These calculated values have been blurred a little, so none is exact.

For As solute in Ti at 900 K, the approximate r2SCAN segregation energy at the most favorable site is -0.36 eV.
The approximate HSE06 + spin-orbit coupling data give the E_v(first layer) - E_v(second layer) for indium phosphide/In0.625Al0.375As0.4375P0.5625, pseudomorphic on InP(110) as -0.05 eV.
Approximate HSE06 interface segregation energy with respect to a bulk-like site in Si0.75Ge0.25 for the Si/Si0.75Ge0.25(001) heterostructure with Al replacing an interfacial Ge or Si atom (at a coverage of 1.66 × 10¹⁴ atoms cm⁻²) (remark: the alloy is an ordered stand-in): about -0.1 eV.
Modelling a nearest-neighbor Ti_Mg–Sc_Mg pair in periclase (MgO) with approximate PBE0, one finds that the association energy (energy released on pairing) for (Sc_Mg-Ti_Mg)³⁺ from Sc_Mg¹⁺ + Ti_Mg²⁺ is about -0.79 eV.
Modelling V_Al in corundum (Al2O3) (remark: the host may rearrange around v_Al(+1); v_Al can rearrange into a lower defect) with approximate PBE0, one finds that the charge-state transition level (1+/0) referenced to the VBM is 1.11 eV.
Note that the approximate HSE06 energy of transfer from bulk Si0.25Ge0.75 to bulk germanium for zinc replacing germanium or silicon at the interface between the Ge layer and the Si0.25Ge0.75(001) substrate (at a coverage of 1.59 × 10¹⁴ atoms cm⁻²) (remark: the alloy is an ordered stand-in) is -0.11 eV.
[approximate HSE06] The migration energy barrier along the [0 1 0] direction for Ge_i diffusion in ordered crystalline InGaZnO4 (P2/m, q = +2) is about 2.04 eV.
